FeZrSbO6 (100) surface (space group P4_2nm, no. 102), from the bulk band edges | ML-r2SCAN+U | ionization potential (IP): 8.2 eV
H2GeO5 (010) surface (space group Imm2, no. 44), from the bulk band edges | ML-DFT-r2SCAN | ionization potential (IP): 8.1 eV
YAlCO (10-10) surface (space group P6_3mc, no. 186), from the bulk band edges | ML-DFT-HSE06 | ionization potential (IP): 4.1 eV
ScBO3 (space group P-1), (031) surface, from the bulk band edges | ML-DFT-r2SCAN | ionization potential (IP): 7.4 eV
CaNb2O6 (space group Pbcn), (100) surface, from the bulk band edges | ML-DFT-r2SCAN | ionization potential (IP): 4.6 eV
TiSi2S6 (11-1) surface (space group C2/c, no. 15), from the bulk band edges | ML-DFT-r2SCAN | ionization potential (IP): 6.4 eV
KBaHgSb (100) surface (space group P4/nmm, no. 129), from the bulk band edges | ML-r2SCAN+rVV10 | ionization potential (IP): 3.2 eV
VSi8O16 (010) surface (space group P-1, no. 2), from the bulk band edges | ML-r2SCAN+U | ionization potential (IP): 4.8 eV
LiSbF6 (110) surface (space group Fm-3m, no. 225), from the bulk band edges | ML-DFT-r2SCAN | ionization potential (IP): 11.2 eV
BaCa2Ti3O9 (001) surface (space group P-1, no. 2), from the bulk band edges | ML-DFT-HSE06 | ionization potential (IP): 5.8 eV
PdSi7O16 (100) surface (space group Immm, no. 71), from the bulk band edges | ML-DFT-r2SCAN | ionization potential (IP): 8.4 eV
K2BaBe2F8 (01-15) surface (space group R-3m, no. 166), from the bulk band edges | ML-DFT-r2SCAN | ionization potential (IP): 8.8 eV
RbHfAgPb3O9 (01-1) surface (space group P1, no. 1), from the bulk band edges | ML-DFT-r2SCAN | ionization potential (IP): 5.6 eV
Ra4CuAsS3 (10-12) surface (space group P6_3/mmc, no. 194), from the bulk band edges | ML-r2SCAN+rVV10 | ionization potential (IP): 2.4 eV
AsSi2 (20-1) surface (space group C2/m, no. 12), from the bulk band edges | ML-DFT-HSE06 | ionization potential (IP): 5.1 eV
KNaMnH9 (011) surface (space group Pnma, no. 62), from the bulk band edges | ML-DFT-HSE06 | ionization potential (IP): 6.9 eV
InV2O6 (110) surface (space group P-1, no. 2), from the bulk band edges | ML-r2SCAN+U | ionization potential (IP): 5.9 eV
Ba2InSb2F (space group P212121), (001) surface, from the bulk band edges | ML-DFT-r2SCAN | ionization potential (IP): 3.3 eV
Mg3WO6 (10-1) surface (space group P2_1/c, no. 14), from the bulk band edges | ML-DFT-HSE06 | ionization potential (IP): 8.4 eV
CaSn3O4 (0001) surface (space group P-62c, no. 190), from the bulk band edges | ML-DFT-r2SCAN | ionization potential (IP): 5.0 eV
Zn2As2O7 (11-1) surface (space group P2_1/c, no. 14), from the bulk band edges | ML-DFT-r2SCAN | ionization potential (IP): 8.2 eV
K4Dy3BiSe8 (01-12) surface (space group R-3m, no. 166), from the bulk band edges | ML-DFT-HSE06 (remark: 4f levels left out) | ionization potential (IP): 5.1 eV
CrO3 (010) surface (space group Pc, no. 7), from the bulk band edges | ML-DFT-HSE06 | ionization potential (IP): 9.6 eV
Ba2HfZrN4 (space group I-4), (100) surface, from the bulk band edges | ML-DFT-r2SCAN | ionization potential (IP): 3.3 eV
Sr4Sb2O (101) surface (space group I4/mmm, no. 139), from the bulk band edges | ML-r2SCAN+rVV10 | ionization potential (IP): 2.6 eV
RbNiF3 (space group P42/m), (121) surface, from the bulk band edges | ML-DFT-HSE06 | ionization potential (IP): 8.2 eV
Ra3Ti2O7 (112) surface (space group I4/mmm, no. 139), from the bulk band edges | ML-DFT-r2SCAN | ionization potential (IP): 4.4 eV
CdMg4Se4S (010) surface (space group Imm2, no. 44), from the bulk band edges | ML-DFT-HSE06 | ionization potential (IP): 6.8 eV
Ca2MnAl2Ge3O12(OH) (space group P2_1/m, no. 11), (001) facet, from the bulk band edges | ML-DFT-HSE06 | ionization potential (IP): 6.9 eV
Na2CaSnS4 (space group P2/m), (111) surface, from the bulk band edges | ML-r2SCAN+rVV10 | ionization potential (IP): 5.4 eV
InCrSnO6 (space group P42nm), (210) surface, from the bulk band edges | ML-DFT-r2SCAN | ionization potential (IP): 6.6 eV
BaGa2Si2O8 (0001) surface (space group P-3, no. 147), from the bulk band edges | ML-DFT-HSE06 | ionization potential (IP): 6.3 eV